# Machine-learning estimates (not first-principles results)

compound	space group	case	method	remark	result
Si0.09375Ge0.90625/Si0.46875Ge0.53125 on Ge0.9Sn0.1(001)	-	-	ML-HSE06 with spin–orbit coupling	this method failed a lab check	barrier height for electrons going from Si₀.₀₉₃₇₅Ge₀.₉₀₆₂₅ to Si₀.₄₆₈₇₅Ge₀.₅₃₁₂₅ -0.30 eV
AsSe glass (atomic ratio As:Se = 22:78)	-	-	ML-r²SCAN+rVV10	a learned potential made the glass	elastic modulus 12.9 GPa
cubic BaSe(100) on top of β-KBiS₂(101̄4)	-	-	ML-r²SCAN+rVV10 with HSE06 band edges	-	barrier height for holes going from BaSe to KBiS₂ 0.09 eV
tin mercury selenide (Sn₅Hg₄Se₁₇)	Aea2	Sn monovacancy (V_Sn), at the defect's most favorable μ limit	ML-r²SCAN+rVV10 with HSE06 band edges	further charges may be stable	energy of defect formation with the Fermi level at the gap centre 1.11 eV
Ca2Ti5Mn6O24	P-1	interstitial O, in the growth that favours it most	ML-r²SCAN with HSE06 band edges	further charges may be stable	energy of defect formation with the Fermi level at the gap centre 2.26 eV
lithium niobium oxide (LiNb₃O₈)	Cmcm	N-on-O substitution (N_O)	ML-r²SCAN with HSE06 band edges	further charges may be stable	(0/−1) thermodynamic transition level above the valence band edge 1.54 eV
gold gallium silicide (Au₂GaSi₂)	Pmm2	-	ML-DFT (r2SCAN)	-	plasma frequency ωp 5.57 eV
β-AlIn0.25Ga0.75O3/β-Al1.25In0.25Ga0.5O3 on β-Al0.25Ga1.75O3(010)	-	-	an ML model of a dielectric-dependent hybrid with spin–orbit coupling	this method failed a lab check	barrier height for holes going from β-AlIn₀.₂₅Ga₀.₇₅O₃ to β-Al₁.₂₅In₀.₂₅Ga₀.₅O₃ 0.06 eV